A fitted model's guesses for possibly hypothetical materials:

compound & space group & theory & formation energy [eV/atom] \\
\hline
Ba$_2$InGe$_3$ & No. 69 & ML-r²SCAN & -0.6 \\
Cr$_3$CoP$_4$ & No. 6 & ML-r²SCAN & -0.5 \\
CsCu$_5$O$_3$ & No. 164 & ML-r2SCAN+U+rVV10 & -0.7 \\
Nd$_4$Ge$_5$ReO$_{24}$ & No. 1 & ML-HSE06 & -2.0 \\
Li$_2$MgSiSe$_2$S$_2$ & No. 5 & ML-r²SCAN & -1.2 \\
CsRbCd$_2$Sb$_2$ & No. 164 & ML-r2SCAN+rVV10 & -0.5 \\
BaRa$_2$Ho$_2$Cl$_2$O$_5$ & No. 5 & ML-r²SCAN & -3.2 \\
LaNb$_3$O$_9$ & No. 12 & ML-r²SCAN & -3.1 \\